However they are worded, all statements below give machine-learned estimates of the named method's results, not calculations or measurements. Some random noise has been added.

With ML-estimated HSE06, the neutral complex binding energy for a defect pair in AlAs (F-43m) with vanadium at a site normally held by Al next to an interstitial F atom is 2.3 eV.
Modelling the La_Mo substitutional defect next to an added N atom on top of the layer in monolayer MoS2 (remark: all defects neutral) with ML-estimated HSE06, one finds that the defect-pair binding energy is 1.8 eV.
The binding energy (energy released when two neutral defects form a neutral pair) obtained with ML-estimated HSE06 for the 1NN complex of substitutional Ru on the Mo site with an empty Mo lattice site in monolayer MoS2 is about 0.8 eV.
The table lists the ML-estimated HSE06 defect binding energy (pair and separate parts all uncharged, positive means bound) for a single Cu atom replacing B adjacent to the V_B defect in BN (F-43m) as about 1.7 eV.
Applied to a defect pair in orthorhombic Si2N2O with the Mn interstitial next to Sb at a site normally held by O, ML-estimated HSE06 gives the binding energy (cost of moving the two defects far apart, all species neutral) as about 3.8 eV.
ML-estimated HSE06 complex binding energy (sum of the two neutral formation energies minus that of the neutral pair) for a vacancy on the Si sublattice as a nearest neighbour of Y at a site normally held by Si in SiO2: 3.31 eV.
The ML-estimated HSE06 data give the defect-pair binding energy for the Br-on-Te substitution as a nearest neighbour of one Re atom in place of a host Cd atom in zinc-blende CdTe (remark: all defects neutral) as 0.0 eV.
The ML-estimated HSE06 functional places the neutral complex binding energy for the 1NN complex of a single Sr atom replacing N with one Co atom in an interstitial position in orthorhombic Si2N2O at 4.9 eV.
Question: For the N interstitial paired with the Cu interstitial at nearest-neighbour distance in 4H-SiC (remark: all defects neutral), what is the pair binding energy in ML-estimated HSE06? Answer: 2.3 eV.
For GaSb (F-43m) in which the V_Ga defect has captured one Hf atom in an interstitial position, the ML-estimated HSE06 binding energy (drop in energy from two distant neutral defects to one neutral pair) is 2.52 eV.
